Estimates for ideal, clean interfaces

Compound, Functional, Remark, Work of separation [J/m²]
trigonal AlPO4(0001) deposited on α-SeO2(100), surrogate r2SCAN+rVV10, -, 0.87
rhombohedral TlErS2(0001) deposited on trigonal Sm2O2S(0001), surrogate r2SCAN+rVV10, -, 0.23
tetragonal MoO2(100) deposited on orthorhombic Sr2Si(001), surrogate r2SCAN+rVV10, this method failed a lab check: work of separation, 2.02
P63/mmc MoTe2(0001) on P63/m LaBr3(10-10), surrogate r2SCAN+rVV10, -, 0.23
I4/mcm Nb5Si3(100) on Pnma Sr3GeO(010), surrogate r2SCAN+rVV10, this method failed a lab check: work of separation, 1.7
Pm-3m HfRu(100) on F-43m GaAs(110), surrogate r2SCAN+rVV10, this method failed a lab check: work of separation, 2.95
tetragonal TiAlN2(001) [rock salt (100)] deposited on fcc Al(100), surrogate r2SCAN+rVV10, -, 2.19
Pm-3n Nb3Ge(110) on P21/m Zn3Mo2O9(001), surrogate r2SCAN+rVV10, this method failed a lab check: work of separation, 2.4
Pm-3m NdB6(111) on I4/mmm ZrH2(101), surrogate r2SCAN+rVV10, -, 2.03
P63/mmc Mo2GaC(0001) on Pnnm Zr2Se(010), surrogate r2SCAN+rVV10, -, 3.68
antiperovskite Na3OCl(100) deposited on hexagonal SrCuAs(0001), surrogate r2SCAN+rVV10, -, 1.09
monoclinic Nb2Se3(10-1) deposited on scheelite-type HfGeO4(001), surrogate r2SCAN+rVV10, this method failed a lab check: work of separation, 0.62
La(001)/Mo-terminated cubic perovskite-type SrMoO3(001), surrogate r2SCAN+rVV10, "this method has passed no lab check, and failed one on pairs that react", 2.27
cubic CoAl(111) deposited on orthorhombic NiGe(001), surrogate r2SCAN+rVV10, -, 3.81
C15 ZrW2(110) deposited on tetragonal TaAs(103), surrogate r2SCAN+rVV10, -, 3.64
α-Pt2Si(101) deposited on rhombohedral LiPb(11-20), surrogate r2SCAN+rVV10, -, 1.97
hexagonal Sr(10-10) deposited on orthorhombic VB(111), surrogate r2SCAN+rVV10, -, 1.97
orthorhombic Pt2Ge3(100) deposited on tetragonal NiF2(110), surrogate r2SCAN+rVV10, this method failed a lab check: work of separation, 0.81
Ir(111) on Nb2C(0001) (anti-CdI2 structure), surrogate r2SCAN+rVV10, "this method has passed no lab check, and failed one on pairs that react", 6.17
hexagonal Zr(0001) deposited on orthorhombic BeSiN2(100), surrogate r2SCAN+rVV10, this method failed a lab check: work of separation, 3.45
NiAs-type RhTe(10-11) deposited on hexagonal NiSb(0001), surrogate r2SCAN+rVV10, -, 2.65
Fm-3m CeO2(111) on Pnma SrCaSi(100), surrogate r2SCAN+rVV10, -, 1.27
α-Ga(100) deposited on hexagonal Ru(10-10), surrogate r2SCAN+rVV10, -, 3.75
Sc(0001)/wurtzite-type ZnO(11−20), surrogate r2SCAN+rVV10, this method failed a lab check: a work of adhesion's change between two substrates, 3.77